Approximate values from a learned model for known or invented materials.

ML-r²SCAN+rVV10 shifted to the HSE06 gap run on C14H17NO2S3 in P-1 finished: efficiency of an ideal solar cell 0.5 μm thick by direct absorption = 2.7 %
ML-r²SCAN shifted to the HSE06 gap run on spinel ZnSc2S4 finished: efficiency of an ideal solar cell 0.5 μm thick by direct absorption = 13.8 %
ML-r²SCAN+U shifted to the HSE06 gap run on InCeMgTaO6 in P-1 finished: efficiency of an ideal solar cell 0.5 μm thick by direct absorption = 8.3 %
ML-r²SCAN+rVV10 shifted to the HSE06 gap run on Cs2LaPuSe4 in P-42_1c finished: efficiency of an ideal solar cell 0.5 μm thick by direct absorption = 9.4 %
ML-r²SCAN+rVV10 shifted to the HSE06 gap run on PoOS in P2_1/m finished: efficiency of an ideal solar cell 0.5 μm thick by direct absorption = 12.3 %
ML-r²SCAN+U+rVV10 shifted to the HSE06 gap run on K3Rb3Mn2Cl10 in Fddd finished: efficiency of an ideal solar cell 0.5 μm thick by direct absorption = 0.0 %
ML-r²SCAN+rVV10 shifted to the HSE06 gap run on C6H5N2NaTe6 in C2 finished: efficiency of an ideal solar cell 0.5 μm thick by direct absorption = 23.7 %
ML-r²SCAN shifted to the HSE06 gap run on Be15CoS16 in I-43m finished: efficiency of an ideal solar cell 0.5 μm thick by direct absorption = 0.4 %
ML-r²SCAN+U+rVV10 shifted to the HSE06 gap run on AuTiF6 in P-1 finished: efficiency of an ideal solar cell 0.5 μm thick by direct absorption = 2.0 %
ML-r²SCAN shifted to the HSE06 gap run on Cs2BaSrH6 in P21/c finished: efficiency of an ideal solar cell 0.5 μm thick by direct absorption = 0.4 %
ML-r²SCAN shifted to the HSE06 gap run on Mg2CdTe3 in Cmc2_1 finished: efficiency of an ideal solar cell 0.5 μm thick by direct absorption = 8.2 %
ML-r²SCAN+rVV10 shifted to the HSE06 gap run on C18H48GeSi4 in R3 finished: efficiency of an ideal solar cell 0.5 μm thick by direct absorption = 0.0 %